Estimates, from a fitted model

For each compound: ML-estimated band gap [eV]; ML-estimated linear expansion coefficient [10⁻⁶ K⁻¹]
O4 Pb1 Rb1 V1 | 3.1, 22
Cs2 Mg1 Se8 Si3 | 2.9, 21
Al0.6Ga0.4PO4 | 7.5, 12
Sm2Fe5NO9 | 1.4, 9
AlF2.98Cl0.02 | 11.4, 21
Ba1.2Sr0.8ScSbO6 [Fm-3m] | 4.0, 8
Ag2 Cd1 Se4 Si1 | 2.0, 6.4
Li2 S4 Si1 Zn1 | 4.0, 11
Hf1 Nd2 Se5 | 0.8, 14
LiSbSeS | 1.0, 21
Ir0.56Co0.44O2 | 0.68, 6.3
Mg0.97Ni0.03F2 [P42/mnm] | 9.9, 11
W0.99Mo0.01SSe | 1.8, 7.7
LiGa0.4In0.6S2 | 3.6, 10
Ga1 Ge1 H1 Sr1 | 0.76, 16
Ge0.33Sn0.67Se [Pnma] | 0.9, 15
Cu1 Fe1 O3 | 0.9, 10
Sc0.4Er0.6FeO3 | 1.8, 9
Mg1 Rb2 S8 Sn3 [P212121] | 2.5, 19
Sr2Ni0.89Mg0.11WO6 | 3.2, 11
S3 Te1 | 2.0, 27
Ca2P0.12V1.88O7 | 2.9, 7.3
CsSnBr0.5O2.5 [Pm-3m] | 3.4, 21
Cu2SiO4 | 2.6, 9
ZnCd1.2Hg1.8Se2Cl4 | 2.4, 19
Br1 Cl3 Na1 P1 | 3.7, 36
Sn0.98In0.02S | 1.1, 15
CsZr0.34W1.66O6 [Fd-3m] | 3.5, 11
Cl6 K2 Pb1 | 3.0, 37
La1 Na1 Te3 | 0.9, 19
I3 O5 Tl1 Tm2 | 2.4, 17
Ag5 Cl2 P1 Se4 | 2.2, 20